Estimates for ideal, clean interfaces

Task: estimate the surrogate r2SCAN+rVV10 result for hexagonal NbN (10-12) deposited on SrS2 (112) (remark: this method failed a lab check: work of separation).
Answer: work of interfacial separation 3.89 J/m2

Task: estimate the surrogate r2SCAN+rVV10 result for NiSb (10-11) deposited on Ni3Sn4 (001).
Answer: work of interfacial separation 2.92 J/m2

Task: estimate the surrogate r2SCAN+rVV10 result for Zr-ended SrZrO3 (101) covered by CuAu (101) (remark: this method failed a lab check: a work of adhesion's change between two substrates).
Answer: work of separation (WoS) 0.95 J/m2

Task: estimate the surrogate r2SCAN+rVV10 result for Ag (111) deposited on Fe4N (100).
Answer: work of interfacial separation 2.89 J/m2

Task: estimate the surrogate r2SCAN+rVV10 result for SrHfO3 (101) deposited on AgIn5Se8 (001).
Answer: work of interfacial separation 0.69 J/m2

Q: What does surrogate r2SCAN+rVV10 give for B-ended MgB2 (10−14) covered by Ru (0001) (remark: this method has passed no lab check, and failed one on pairs that react)?
A: The work of separation (WoS) is 3.71 J/m2.

Q: What does surrogate r2SCAN+rVV10 give for Ti2O3 (01-12) deposited on K3AuO (100) (remark: this method failed a lab check: work of separation)?
A: The work of interfacial separation is 0.69 J/m2.

Q: What does surrogate r2SCAN+rVV10 give for Im-3m Fe(100) on P63/mmc Ti2AlC(0001)?
A: The work of interfacial separation is 4.4 J/m2.

Q: What does surrogate r2SCAN+rVV10 give for NiGe (101) deposited on Ru5Si3 (100)?
A: The work of interfacial separation is 3.91 J/m2.

Task: estimate the surrogate r2SCAN+rVV10 result for LaS (100) deposited on Pd3Sn (111).
Answer: work of interfacial separation 1.98 J/m2

Q: What does surrogate r2SCAN+rVV10 give for O-ended PdCoO2 (0001) covered by TiN (001) (remark: this method has passed no lab check, and failed one on pairs that react)?
A: The work of separation (WoS) is 3.63 J/m2.

Task: estimate the surrogate r2SCAN+rVV10 result for Hf(0001) on ZrC(110) (rock salt structure) (remark: this method has passed no lab check, and failed one on pairs that react).
Answer: work of separation (WoS) 4.55 J/m2

Q: What does surrogate r2SCAN+rVV10 give for Fd-3m LaRu2(110) on P63/mmc Nb2GaC(0001)?
A: The work of interfacial separation is 4.5 J/m2.

Q: What does surrogate r2SCAN+rVV10 give for TaSe3 (10-2) deposited on MgPd (100)?
A: The work of interfacial separation is 1.62 J/m2.

Q: What does surrogate r2SCAN+rVV10 give for Pm-3m FeRh(100) on P4/mmm NbRu(111)?
A: The work of interfacial separation is 4.5 J/m2.

Q: What does surrogate r2SCAN+rVV10 give for Ru (0001) deposited on InP (111)B (remark: this method failed a lab check: work of separation)?
A: The work of interfacial separation is 3.66 J/m2.

Q: What does surrogate r2SCAN+rVV10 give for P-62m Pd2Si(10-10) on Pmmn CuTe(001)?
A: The work of interfacial separation is 0.94 J/m2.

Q: What does surrogate r2SCAN+rVV10 give for baddeleyite-type HfO2 (−111) covered by Bi (0001) (remark: this method failed a lab check: a work of adhesion's change between two substrates)?
A: The work of separation (WoS) is 0.41 J/m2.

Task: estimate the surrogate r2SCAN+rVV10 result for Fm-3m Ag(110) on Fd-3m Mg2GeO4(110) (remark: this method failed a lab check: work of separation).
Answer: work of interfacial separation 1.39 J/m2

Q: What does surrogate r2SCAN+rVV10 give for MoB2 (10-11) deposited on Ag2O (110) (remark: this method failed a lab check: work of separation)?
A: The work of interfacial separation is 3.38 J/m2.

Task: estimate the surrogate r2SCAN+rVV10 result for Ti2O3 (11-20) deposited on BeSiN2 (100) (remark: this method failed a lab check: work of separation).
Answer: work of interfacial separation 2.91 J/m2

Q: What does surrogate r2SCAN+rVV10 give for Ti(0001) on KMgF3(110) (cubic perovskite structure) (remark: this method failed a lab check: a work of adhesion's change between two substrates)?
A: The work of separation (WoS) is 1.02 J/m2.

Task: estimate the surrogate r2SCAN+rVV10 result for Ni (111) deposited on Mo (110).
Answer: work of interfacial separation 5.29 J/m2

Q: What does surrogate r2SCAN+rVV10 give for Pd13Te3 (100) deposited on MnPt (001)?
A: The work of interfacial separation is 3.62 J/m2.

Q: What does surrogate r2SCAN+rVV10 give for V6C5 (0001) deposited on Ca3VN3 (010) (remark: this method failed a lab check: work of separation)?
A: The work of interfacial separation is 2.18 J/m2.

Task: estimate the surrogate r2SCAN+rVV10 result for MgI2 (0001) deposited on MnTe (0001).
Answer: work of interfacial separation 0.18 J/m2

Task: estimate the surrogate r2SCAN+rVV10 result for LuNiSb (110) deposited on Cs2GeF6 (110).
Answer: work of interfacial separation 0.56 J/m2

Q: What does surrogate r2SCAN+rVV10 give for Hf3Al3C5 (0001) deposited on Ti3Ge (101)?
A: The work of interfacial separation is 2.81 J/m2.

Q: What does surrogate r2SCAN+rVV10 give for YFeO3 (110) deposited on cubic GaN (111)A?
A: The work of interfacial separation is 2.41 J/m2.

Q: What does surrogate r2SCAN+rVV10 give for P-62m Pd2Si(10-10) on Cmcm TaB(010)?
A: The work of interfacial separation is 4.44 J/m2.

Task: estimate the surrogate r2SCAN+rVV10 result for MoSi2 (110) covered by Ni (001) (remark: this method has passed no lab check, and failed one on pairs that react).
Answer: work of separation (WoS) 4.57 J/m2

Task: estimate the surrogate r2SCAN+rVV10 result for P4/mbm Ta3B2(100) on Cmcm BaPd(010).
Answer: work of interfacial separation 2.35 J/m2